These calculated values have been blurred a little, so none is exact

Calculations on B at a site normally held by C adjacent to B occupying one Si site in 4H-SiC with approximate HSE06 yield a charge-neutral pair binding energy of 1.58 eV.

Calculations on Sr occupying one Hf site and one F atom in place of a host O atom on neighbouring sites in HfO2 (Pca21) with approximate HSE06 (remark: the host may rearrange around F_O–Sr_Hf(+2); the host may rearrange around Sr_Hf(+1)) yield an association energy for F_O(+1) + Sr_Hf(+1) → F_O–Sr_Hf(+2) of 0.12 eV.